{"formula": "Co₃Ti₂Si₆", "sg": "I4/m", "xc": "ML-r2SCAN meta-GGA", "G-modulus [GPa]": 100}
{"formula": "PtSc₂", "sg": "Pnma", "case": "neutral scandium vacancy (V_{Sc}), Sc-rich", "xc": "ML-r2SCAN meta-GGA", "formation energy E_f [eV]": 2.00}
{"formula": "AgScS2", "sg": "R-3m", "xc": "ML-r²SCAN+rVV10", "bulk elastic modulus [GPa]": 72}
{"formula": "Sc in Ti at 900 K", "xc": "ML-r2SCAN meta-GGA", "free energy of solute segregation to grain boundaries [eV]": -0.11}
{"formula": "B₄H₈Cl₄O₂Ti", "sg": "R3̄", "xc": "ML-r²SCAN+rVV10", "electron effective mass m* [m₀]": 15.6}
{"formula": "(131) YLa₂Rb₃Se₆ surface", "sg": "C2/m", "case": "from the bulk band edges", "xc": "ML-HSE06 hybrid DFT", "ionization potential [eV]": 5.08}
{"formula": "(0001) Y₃La₅ surface", "sg": "P6₃/mcm", "xc": "ML-r²SCAN+rVV10", "work function [eV]": 3.09}
{"formula": "amorphous ScNbTe4 on GaN", "xc": "ML-r²SCAN with hybrid band edges", "remark": "a learned potential made the glass; this method failed a lab check", "CBO (ScNbTe₄ relative to GaN) [eV]": 0.90}
{"formula": "SrGeSe2", "sg": "Pmc21", "xc": "ML-HSE06 hybrid DFT", "formation energy per atom [eV/atom]": -1.23}
{"formula": "MgDy2Ta2WN6", "sg": "C2221", "xc": "ML-r2SCAN meta-GGA", "isotopically pure average lattice thermal conductivity at 300 K (r2SCAN, BTE) [W/mK]": 28.1}
{"formula": "Os in W at 550 K", "xc": "ML-r2SCAN meta-GGA", "free energy of solute segregation to grain boundaries [eV]": -1.24}
{"formula": "NiMgCdF₆", "sg": "P4₂nm", "xc": "ML-r²SCAN+U", "hole effective mass mp* [m₀]": 11.4}
{"formula": "ordered Mg₀.₂₅Cd₀.₇₅Te", "sg": "P4̄3m", "case": "tellurium-site oxygen (O_{Te})", "xc": "an ML model of the study of a defect (r²SCAN+rVV10, against HSE06's band edges, with one trapped carrier's self-interaction removed)", "remark": "further charges may be stable", "E_form (mid-gap Fermi level, growth conditions favoring the defect) [eV]": 2.69}
{"formula": "SbPd", "sg": "Fm-3m", "xc": "ML-DFT (PBEsol)", "formation energy per atom [eV/atom]": -0.28}
{"formula": "AgCu₃Ra₄O₁₀", "sg": "R3", "xc": "ML-r²SCAN+U", "electron effective mass m* [m₀]": 3.1}
{"formula": "(112̄0) Au₂Tc₂DyGd₄ surface", "sg": "P3m1", "xc": "ML-r2SCAN meta-GGA", "surface energy [J m⁻²]": 1.11}
{"formula": "Mn₂K₃F₇", "sg": "P2", "xc": "ML-r²SCAN+U", "bulk elastic modulus [GPa]": 51.6}
{"formula": "Pt(111) in contact with K-terminated KMgF₃(001) (cubic perovskite type)", "xc": "ML-r²SCAN+rVV10 with HSE06 band edges", "electron Schottky barrier [eV]": 6.27}
{"formula": "BiScO3/SrSn0.5Ti0.5O3 on CaTiO3(001)", "xc": "an ML model of a dielectric-dependent hybrid with spin–orbit coupling", "remark": "this method failed a lab check", "VBO (BiScO₃ relative to SrSn₀.₅Ti₀.₅O₃) [eV]": 1.51}
{"formula": "amorphous silicon strontium oxynitride (Si₀.₅₁Sr₀.₄₉O₀.₃₁₁N₀.₇₉₉)", "xc": "ML-r²SCAN+rVV10", "remark": "a learned potential made the glass", "tensile modulus [GPa]": 95}
{"formula": "C20H12Cd3P14S6", "sg": "P-1", "xc": "ML-r²SCAN+rVV10", "electron effective mass m* [m₀]": 2.9}
{"formula": "amorphous SiO2/HfO2 with an oxide layer of 75% Be and 25% Sr", "xc": "ML-r2SCAN meta-GGA", "remark": "a learned potential made the glass; this method failed a lab check; the HfO2 is largely crystalline", "ΔVth [V]": -0.315}
{"formula": "La₂ON", "sg": "I4₁/amd", "xc": "ML-r²SCAN+rVV10", "estimated E_gap [eV]": 0.00}
{"formula": "RhLa₂Se", "sg": "P6₃/mmc", "xc": "ML-r2SCAN meta-GGA", "formation energy per atom [eV/atom]": -1.45}
{"formula": "RhAlSe₃", "sg": "R3m", "case": "at 300 K", "xc": "ML-r2SCAN meta-GGA", "lattice thermal conductivity without isotope scattering [W/mK]": 23.1}
{"formula": "SnPr₂Si₂Se₈", "sg": "Cc", "xc": "ML-r²SCAN and PBEsol+U", "static k value": 17.6}
{"formula": "ZnO(0001) with a FeCo₂Ga overlayer", "xc": "ML-r²SCAN with HSE06 band edges", "remark": "this method failed a lab check", "electron Schottky barrier [eV]": 0.08}
{"formula": "amorphous Ge11Si72Te17", "xc": "ML-r²SCAN+rVV10", "remark": "a learned potential made the glass", "tensile modulus [GPa]": 71}
{"formula": "rhombohedral Ti₂O₃(011̄2)/tetragonal MoO₂(101)", "xc": "ML-r²SCAN+rVV10", "remark": "this method failed a lab check", "work of separation [J m⁻²]": 3.69}
{"formula": "SiO₂/HfO₂ (amorphous, oxide dipole layer with Ho/Ti = 75/25)", "xc": "ML-r2SCAN meta-GGA", "remark": "a learned potential made the glass; this method failed a lab check; the HfO2 is largely crystalline", "ΔVth [V]": -0.246}
{"formula": "GaNa₃O₃", "sg": "P1̄", "case": "at 300 K", "xc": "ML-r2SCAN meta-GGA", "lattice thermal conductivity without isotope scattering [W/mK]": 2.80}
{"formula": "Nb₂AsPO₁₀", "sg": "P1̄", "xc": "ML-r2SCAN meta-GGA", "remark": "without LO-TO splitting", "highest phonon wavenumber at q = 0 (without LO–TO splitting) [cm-1]": 1135}